Throughout this document, values are a machine-learned model's estimates of what the named functional would produce, not calculations or measurements. Some random noise has been added.

For the pairing energy (isolated neutral defects minus neutral pair, positive if bound) for one Mn atom in place of a host Ge atom as a nearest neighbour of substitutional Mg on the Si site in SiGe, ordered as zinc blende (the real alloy is random), the estimated HSE06 value is about 0.46 eV.
Within estimated HSE06, the binding energy (energy released when two neutral defects form a neutral pair) for the nearest-neighbour pair of a single Se atom replacing Si and Cu substituting for Ge in SiGe, ordered as zinc blende (the real alloy is random) comes to 2.5 eV.
With the estimated HSE06 functional, the pair dissociation energy (energy needed to split the neutral pair into isolated neutral defects) for the centre in SiGe resulting from the capture of an interstitial W atom by the Si vacancy works out to 2.81 eV.
The estimated HSE06 number for the neutral complex binding energy of a complex of substitutional Mg and Co occupying one Ge site at nearest-neighbour separation in germanium is 1.20 eV.
The estimated HSE06 result for the stepwise interstitial binding energy of a cluster of four Si substituted next to a vacancy in germanium after capturing the B_i defect (remark: all defects neutral) is 6.1 eV.
With exchange and correlation described by estimated HSE06, the binding energy (neutral pair relative to its separate neutral parts, positive if bound) for the first-neighbour pair formed by Zr occupying one Ge site and the B_Ge substitutional defect in germanium is 0.82 eV.
The estimated HSE06 number for the defect-defect binding energy of one Cr atom in an interstitial position with interstitial Mn as its nearest neighbour in SiGe (remark: all defects neutral) is about 1.3 eV.
The estimated HSE06 data give the sequential binding energy (energy with which the preformed neutral cluster holds one further neutral interstitial) for one Cl atom in an interstitial position trapped by a dopant-vacancy complex of composition Bi2V in silicon as 3.2 eV.
For the cumulative binding energy for a vacancy with one C and two Bi on neighbouring lattice sites in Si (remark: all defects neutral), the estimated HSE06 value is about 4.6 eV.
The entry for germanium containing the Pd_i defect attached to a cluster of two Mg substituted next to a vacancy records the estimated HSE06 sequential binding energy (energy with which the preformed neutral cluster holds one further neutral interstitial) as 1.7 eV.
